{"formula": "rubidium hexafluoroniobate(001) surface", "sg": "P4_2/mcm", "xc": "ML-DFT (r2SCAN)", "surface energy σ [J/m2]": 0.12}